Estimates, from a fitted model

ML-estimated atomic volume [Å³]:
cubic Fe<sub>3</sub>CdN (Pm-3m) 11.74
HgS<sub>0.6</sub>Cl<sub>0.4</sub> 25.0
cubic Sc<sub>0.8</sub>Fe<sub>0.2</sub>Ge<sub>0.4</sub>Co<sub>1.4</sub>O<sub>4</sub> (Fd-3m) 10.50
SrAsTe<sub>3</sub>H<sub>10</sub>O<sub>5</sub> 14.60
LiZr2Rh (Fm-3m) 17.65
TlSi<sub>3</sub>Br<sub>3</sub>O 27.8
Ir<sub>2</sub>CuInO<sub>8</sub> 11.04
Cu<sub>2</sub>Zr<sub>2</sub>Nd<sub>2</sub>Sr<sub>2</sub>O<sub>11</sub> 12.88
CdGePbPdSe<sub>5</sub> 25.0
AuV<sub>6</sub>GdO<sub>13</sub> 11.74
Ti<sub>3</sub>SnRb<sub>2</sub>O<sub>9</sub> 13.89
SmGe3H3O6 13.57
Cu<sub>2</sub>Li<sub>3</sub>C<sub>6</sub>N<sub>6</sub>O<sub>6</sub>F 12.90
MnAs3H7C4BrO4 13.95
VH6AuC4O2F6 11.44
YbSbAu<sub>2</sub> 21.5
triclinic Cs<sub>2</sub>Zn(H<sub>2</sub>P<sub>2</sub>O<sub>7</sub>)<sub>2</sub>·2H<sub>2</sub>O (P-1) 12.84
monoclinic Pt<sub>2</sub>Sr<sub>3</sub>O<sub>2</sub> (P2<sub>1</sub>/m) 20.2
CaH<sub>11</sub>C<sub>11</sub>NO<sub>5</sub> 10.18
CoS<sub>2</sub>O<sub>5</sub> 13.72
RuSi0.13B0.87 10.36
NaH<sub>9</sub>O<sub>5</sub> 8.33
Ag<sub>4</sub>TeAl<sub>2</sub>O<sub>6</sub> 14.03
RuBi 20.7
KSiF<sub>3</sub> 17.34
V<sub>2</sub>EuClO<sub>9</sub> 14.54
Li<sub>5</sub>SiAs<sub>3</sub> 17.47
HoBiPt<sub>0.9</sub>N<sub>0.1</sub> 23.6
ErGe2Pd2 17.73
SnCr<sub>2</sub>B<sub>2</sub>O<sub>6</sub>F<sub>2</sub> 11.71
RbInS2O6 15.98
orthorhombic Nb<sub>1.25</sub>N<sub>3.75</sub>Mo (Cmmm) 10.58